Estimated by a model fitted to DFT

We ran estimated HSE06 on a nearest-neighbor V_Hf–Cᵢ pair in tetragonal hafnium(IV) silicate (space group I4₁/amd, no. 141) and found that its pairing energy (isolated defects minus complex) for V_Hf× + Cᵢ•••• -> (V_Hf-Cᵢ)•••• is 4.03 eV.
We ran estimated HSE06 on a nearest-neighbor F_P–Y_In pair in ZB indium monophosphide and found that its pairing energy (isolated defects minus complex) for p-type limit, EF = Ev is 0.57 eV.
When a nearest-neighbor Mo_Zr–Fᵢ pair in monoclinic zirconium(IV) oxide is calculated with estimated HSE06, the pairing energy (isolated defects minus complex) for Mo_Zr• + Fᵢ′ -> (Mo_Zr-Fᵢ)× is 0.38 eV.
We ran ML-predicted HSE06 on a nearest-neighbor Al_Ca–F_Ca pair in cubic calcium difluoride and found that its pairing energy (isolated defects minus complex) for Al_Ca• + F_Ca′′′′′ -> (Al_Ca-F_Ca)′′′′ is 2.32 eV.